Surrogate-model predictions

Formula & Theory & Remark & Work of separation [J/m²] \\
\hline
cubic CdSe(100) covered by stannite Cu$_{2}$CdSnTe$_{4}$(001) & ML-predicted r²SCAN+rVV10 & - & 1 \\
tetragonal WSi$_{2}$(101) covered by hexagonal TiB$_{2}$(10-12) & ML-predicted r²SCAN+rVV10 & - & 3.5 \\
Cr(110)/KCl(001) & ML-predicted r²SCAN+rVV10 & this method failed a lab check: a work of adhesion's change between two substrates & 0.5 \\
Ce(111) on ScPO4(100) (zircon structure) & ML-predicted r²SCAN+rVV10 & this method failed a lab check: a work of adhesion's change between two substrates & 1.2 \\
tetragonal YSi$_{2}$(103) covered by bcc Na(110) & ML-predicted r²SCAN+rVV10 & - & 1 \\
fergusonite GdNbO$_{4}$(22-1) covered by fcc Au(111) & ML-predicted r²SCAN+rVV10 & this method failed a lab check: work of separation & 0.7 \\
monoclinic Pt$_{3}$Si(10-1) covered by L21 Co$_{2}$FeAl(110) & ML-predicted r²SCAN+rVV10 & - & 3.8 \\
fcc Pt(110) covered by fcc Co(111) & ML-predicted r²SCAN+rVV10 & - & 4.2 \\
I41/amd YSi2(103) on Fd-3m Ge(110) & ML-predicted r²SCAN+rVV10 & this method failed a lab check: work of separation & 1.5 \\
fluorite-type NiSi$_{2}$(110) covered by trigonal Ta$_{2}$C(01-11) & ML-predicted r²SCAN+rVV10 & - & 3 \\
I4/mcm W2B(101) on I4/mcm TiSb2(101) & ML-predicted r²SCAN+rVV10 & - & 3.5 \\
cubic SnTe(100) covered by cubic Ir(111) & ML-predicted r²SCAN+rVV10 & this method failed a lab check: work of separation & 2.1 \\